Estimates for ideal, clean interfaces

{"formula": "P6₃/m PrBr₃ (101̄0) with an I4/mmm In (101) overlayer", "xc": "ML-r2SCAN+rVV10", "remark": "this method failed a lab check: work of separation", "interface separation energy [J/m2]": 0.23}
{"formula": "R3̄ Ba₂BiSbO₆ (101̄1) with a P3̄m1 Ag₂F (011̄1) overlayer", "xc": "ML-r2SCAN+rVV10", "remark": "this method failed a lab check: work of separation", "interface separation energy [J/m2]": 0.68}
{"formula": "P4₂/mmc PtS (110) with a P3̄1m Li₂ZrF₆ (101̄0) overlayer", "xc": "ML-r2SCAN+rVV10", "interface separation energy [J/m2]": 0.29}
{"formula": "F4̄3m BP (100) with a P4₂/mnm SnO₂ (110) overlayer", "xc": "ML-r2SCAN+rVV10", "interface separation energy [J/m2]": 2.94}
{"formula": "Fm-3m TiC(100) on P63/mmc Ta3AlC2(0001)", "xc": "ML-r2SCAN+rVV10", "interface separation energy [J/m2]": 4.25}
{"formula": "F-43m AlP(111)A on R-3m TlErS2(0001)", "xc": "ML-r2SCAN+rVV10", "interface separation energy [J/m2]": 0.48}
{"formula": "interface between Ce (111) and ZrO2-terminated cubic perovskite-structured BaZrO₃ (001)", "xc": "ML-r2SCAN+rVV10", "remark": "this method failed a lab check: a work of adhesion's change between two substrates", "work of interfacial separation per unit area [J/m2]": 1.58}
{"formula": "Pm3̄m YPt₃ (110) with a P4/mbm Ta₃B₂ (111) overlayer", "xc": "ML-r2SCAN+rVV10", "interface separation energy [J/m2]": 5.21}
{"formula": "P6₃mc ZnS (101̄0) [4H polytype] with a R3̄m PdCoO₂ (0001) overlayer", "xc": "ML-r2SCAN+rVV10", "remark": "this method failed a lab check: work of separation", "interface separation energy [J/m2]": 2.22}
{"formula": "P4/nmm InBi (001) with a P2₁/m Ta₂Se₃ (101̄) overlayer", "xc": "ML-r2SCAN+rVV10", "interface separation energy [J/m2]": 0.37}
{"formula": "Pm-3m ZrRu(111) on I41/a SrWO4(112)", "xc": "ML-r2SCAN+rVV10", "remark": "this method failed a lab check: work of separation", "interface separation energy [J/m2]": 1.58}
{"formula": "P2₁/c Pt₅Se₄ (001) with a P6₃/mmc Ta₂AlC (0001) overlayer", "xc": "ML-r2SCAN+rVV10", "interface separation energy [J/m2]": 3.12}